Learned estimates of DFT results for real and hypothetical materials (not calculations):

Task: estimate the ML-DFT (r2SCAN) result for orthorhombic ScMg2TaN4 (space group Pmn21).
Answer: average volume per atom 13.3 Å³/atom

Task: estimate the ML-r2SCAN + spin-orbit coupling result for LiIrZnO4 (space group Imma).
Answer: r2SCAN band gap with spin-orbit coupling 0.42 eV

Q: What does ML-r2SCAN+rVV10 give for triclinic C16H12O2S (space group P-1)?
A: The average volume per atom is 9.68 Å³/atom.

Task: estimate the ML-DFT (r2SCAN) result for orthorhombic SrAu10Y (space group Pmmm).
Answer: ε″ (interband, 0.5 eV) 81

Q: What does ML-r2SCAN+rVV10 and r2SCAN give for MgSnSb2 (space group I-42d)?
A: The max. longitudinal piezo coefficient e is 0.01 C/m².

Task: estimate the ML-DFT (r2SCAN) result for tetragonal Ni7GaAs2Sb2 (space group I4/mmm).
Answer: ħω_p (max) 5.21 eV

Q: What does ML-DFT (r2SCAN) give for PtGeSeS2 (space group P21/m)?
A: The ε0 − ε∞ is 1.24.

Q: What does ML-r2SCAN+U give for orthorhombic NiAl2O4 (space group Imma)?
A: The stiffness matrix element C66 is 80.3 GPa.

Q: What does ML-DFT (r2SCAN) give for Sc6Si5 (space group Ibam)?
A: The stiffness matrix element C13 is 48 GPa.

Q: What does ML-DFT (r2SCAN) give for orthorhombic Zr7ScRu16 (space group Pnma)?
A: The ε″ (interband, 1.25 eV) is 48.6.

Q: What does ML-DFT (r2SCAN) give for orthorhombic Mg3ZrO5 (space group Pca21) (300 K)?
A: The polycrystalline lattice thermal conductivity (100 nm grain size) is 3.31 W/m-K.

Q: What does ML-DFT (r2SCAN) give for hexagonal ordered InSi0.5Sn1.5Rh2 (space group P63/mmc)?
A: The interconnect figure of merit ρλ is 16.3 ×10⁻¹⁶ Ω m².

Q: What does ML-r2SCAN+rVV10 give for Ba3As14(011) on a GeS(100) substrate?
A: The smallest cross-interface atomic separation is 2.87 Å.

Q: What does ML-DFT (r2SCAN) give for monoclinic Ca3YNb8Fe36 (space group Pc)?
A: The degree of spin polarisation at the Fermi energy is -16 %.

Task: estimate the ML-DFT (r2SCAN) result for orthorhombic Ni2BiSb12Pd3 (space group I212121).
Answer: stiffness matrix element C13 56 GPa

Task: estimate the ML-r2SCAN and r2SCAN+rVV10 result for orthorhombic HfGeS3 (space group Pnma).
Answer: electronic dipole polarizability 18.6 Å³ per formula unit

Task: estimate the ML-r2SCAN+U shifted to the HSE06 gap result for monoclinic KAs(CO3)2 (space group C2/c).
Answer: ideal solar conversion efficiency of a 0.5 micron thick PV cell without phonon-assisted absorption 0.0 %

Task: estimate the ML-DFT (r2SCAN) result for orthorhombic InNi4Mo2 (space group Cmmm).
Answer: ε″ (interband, 2 eV) 29.3

Q: What does ML-r2SCAN+rVV10 give for orthorhombic CrV2Te3 (space group Cmcm)?
A: The stiffness matrix element C33 is 116 GPa.

Q: What does ML-r2SCAN with HSE06 band edges give for a Si monovacancy in tetragonal ordered BeGe0.5Si0.5P2 (space group I-4) (remark: further charges may be stable)?
A: The Ec − ε(+/0) is 1.05 eV.

Task: estimate the ML-DFT (r2SCAN) result for La3Pd4Pt4Rh (space group R3m).
Answer: CIELAB lightness L* 79.7

Task: estimate the ML-DFT (r2SCAN) result for tetragonal Ir3Ni (space group P4/mmm).
Answer: resistivity × MFP along the best axis 4.80 ×10⁻¹⁶ Ω m²

Q: What does ML-r2SCAN+U shifted to the HSE06 gap give for monoclinic Sr4FeWO8 (space group C2/m)?
A: The birefringence in the long-wavelength limit is 0.053.

Task: estimate the ML-DFT (r2SCAN) result for orthorhombic Cu3S2 (space group Fdd2).
Answer: ε″ (interband, 1.25 eV) 3.10